# Learned estimates of DFT results for known or invented materials

When a BaGe0.5Ti0.5O3/LaScO3 heterostructure on SrTiO3(001) is calculated with an ML model of a dielectric-dependent hybrid with spin–orbit coupling (remark: this method failed a lab check), the electron barrier from the first layer into the second is 1.84 eV. We ran an ML model of a dielectric-dependent hybrid with spin–orbit coupling on a BiInO3/SrHfO3 heterostructure on SrTiO3(001) (remark: this method failed a lab check) and found that its electron barrier from the first layer into the second is 1.57 eV. When β-Ga2O3/β-Al1.25Ga0.75O3 on β-Al0.75Ga1.25O3(−201) is calculated with an ML model of a dielectric-dependent hybrid with spin–orbit coupling (remark: this method failed a lab check), the electron barrier from the first layer into the second is 1.07 eV. We ran an ML model of a dielectric-dependent hybrid with spin–orbit coupling on a Pb0.5Ba0.5HfO3/YLu0.75Ga0.25O3 heterostructure on K0.5Na0.5NbO3(001) (remark: this method failed a lab check) and found that its electron barrier from the first layer into the second is 2.22 eV. When a SrTi0.25Hf0.75O3/Na0.5K0.5TaO3 heterostructure on SrHfO3(001) is calculated with an ML model of a dielectric-dependent hybrid with spin–orbit coupling (remark: this method failed a lab check), the electron barrier from the first layer into the second is -0.86 eV. When PbTiO3/BiAl0.25Sc0.75O3 on SrTiO3(001) is calculated with an ML model of a dielectric-dependent hybrid with spin–orbit coupling (remark: this method failed a lab check), the electron barrier from the first layer into the second is 0.84 eV. When CaSnO3/CaHfO3 on SrZrO3(001) is calculated with an ML model of a dielectric-dependent hybrid with spin–orbit coupling (remark: this method failed a lab check), the electron barrier from the first layer into the second is 2.48 eV. When a PbHfO3/AgNbO3 heterostructure on PrScO3(001) is calculated with an ML model of a dielectric-dependent hybrid with spin–orbit coupling (remark: this method failed a lab check), the electron barrier from the first layer into the second is -1.17 eV. We ran an ML model of a dielectric-dependent hybrid with spin–orbit coupling on a Pb0.5Ca0.5HfO3/SrHf0.25Zr0.75O3 heterostructure on BaSnO3(001) (remark: this method failed a lab check) and found that its electron barrier from the first layer into the second is 0.14 eV. When a Na0.5K0.5TaO3/AgNbO3 heterostructure on Sr0.5Pb0.5SnO3(001) is calculated with an ML model of a dielectric-dependent hybrid with spin–orbit coupling (remark: this method failed a lab check), the electron barrier from the first layer into the second is -0.72 eV. We ran an ML model of a dielectric-dependent hybrid with spin–orbit coupling on a PbSn0.75Hf0.25O3/KNb0.25Ta0.75O3 heterostructure on Ba0.5Sr0.5TiO3(001) (remark: this method failed a lab check) and found that its electron barrier from the first layer into the second is -0.55 eV. We ran an ML model of a dielectric-dependent hybrid with spin–orbit coupling on a Ca0.5Ba0.5TiO3/BaHf0.25Zr0.75O3 heterostructure on SrHfO3(001) (remark: this method failed a lab check) and found that its electron barrier from the first layer into the second is 1.53 eV.